Crystal & Symmetry & Case & Functional & Ionization potential (IP) [eV] \\
\hline
Na$_2$InBiS$_4$(100) & No. 31 & from the bulk band edges & ML-HSE06 & 6.1 \\